Learned estimates of DFT results for possibly hypothetical materials (not first-principles results)

At the ML-DFT (r2SCAN) level, AgNb4O9(PO4) (space group Cmcm) shows a formation energy from the elements of -2.58 eV per atom.

According to ML-DFT (r2SCAN), monoclinic Au2Ti3Nb2 (space group C2/m) has a formation energy from the elements of -0.22 eV per atom.